Calculated results with some random noise added

{"formula": "monoclinic HfO2", "case": "substitutional Ta on the Hf site directly beside one La atom in place of a host Hf atom", "xc": "approximate HSE06", "remark": "the host may rearrange around La_Hf–Ta_Hf(+2)", "E(+2/+1) − E_VBM [eV]": -0.37}